| Compound | Space group | Functional | CIE 1976 lightness |
|---|---|---|---|
| NbTaP | Pnma | ML-r2SCAN | 78.8 |
| Ba2TmReO6 | Fm-3m | ML-r2SCAN | 39.7 |
| ZrTiGe2 | Pmn21 | ML-r²SCAN+rVV10 | 74.8 |
| Ba3Nb7Al7Ga19 | I4/mmm | ML-r2SCAN | 77.7 |
| EuNaP | P63/mmc | ML-r2SCAN | 60.0 |
| Mg2Zr2RuAgAu2 | P-4m2 | ML-r2SCAN | 76.2 |
| LaNd2ScS5 | C2/m | ML-r2SCAN | 40.7 |
| BaGe12Rh3Au3 | P2/m | ML-r2SCAN | 80.2 |
| Al3Mg4Sn4 | Pc | ML-r2SCAN | 86.8 |
| Li3Mg12GaGe5Pd | P1 | ML-r2SCAN | 78.8 |
| BaSrCu2 | Pmmn | ML-r2SCAN | 81.5 |
| Ba2Ag4SbBi3 | P-4m2 | ML-r²SCAN+rVV10 | 72.1 |
| LaY2RhAl3Si2 | Amm2 | ML-r2SCAN | 76.3 |
| V2Fe | P3m1 | ML-r2SCAN | 80.5 |
| La7Tm6Ti3Al3Pd3Ru4 | Cmmm | ML-r2SCAN | 78.5 |
| half-Heusler ErPtBi | - | ML-r2SCAN | 75.7 |